ML-DFT (r2SCAN) gives the orthorhombic Er1 Ir1 Si1 (100) surface in Pnma an E_surf of 1.9 J/m^2. ML-r2SCAN+rVV10, from the Fermi surface gives Y4CAs in C2/c a mean intraband plasma frequency of 1.7 eV.